Surrogate-model predictions

sapphire (Al2O3), (Li_i + S_O) complex
functional: ML-predicted HSE
binding energy (energy cost of separating the pair) for (S_O–Li_i)^+2 formed from S_O^+1 + Li_i^+1: -0.16 eV

h-BN in P63/mmc, (Cu_i + Mg_B) complex
functional: estimated HSE
binding energy (energy cost of separating the pair) for Fermi level at the conduction band minimum: 0.44 eV

monoclinic ZrO2 in P21/c, S on O's site next to interstitial O
functional: estimated HSE
binding energy (energy cost of separating the pair) for (S_O–O_i)^-2 formed from S_O^0 + O_i^-2: 0.47 eV

InGaZnO4 in P2/m, As on Ga's site next to K on Zn's site, an ordered alloy
functional: ML-estimated HSE
binding energy (energy cost of separating the pair) for neutral defects: 2.65 eV

CuAu-I ordered InGaAs2 in P-4m2, Ni on Ga's site next to P on Ga's site, an ordered alloy
functional: ML-predicted HSE
binding energy (energy cost of separating the pair) for (Ni_Ga–P_Ga)^+1 formed from Ni_Ga^-1 + P_Ga^+2: 0.46 eV

wurtzite GaN in P63mc, (Y_Ga + Ge_Ga) complex
functional: estimated HSE
binding energy (energy cost of separating the pair) for Fermi level at the conduction band minimum: 0.06 eV

β-Ga2O3 in C2/m, K on Ga's site next to Zn on Ga's site
functional: ML-HSE
binding energy (energy cost of separating the pair) for Fermi level in the middle of the gap: -0.52 eV

4H-SiC in P63mc, Mg on Si's site next to interstitial N
functional: ML-estimated HSE
binding energy (energy cost of separating the pair) for (Mg_Si–N_i)^-2 formed from Mg_Si^-2 + N_i^0: 0.53 eV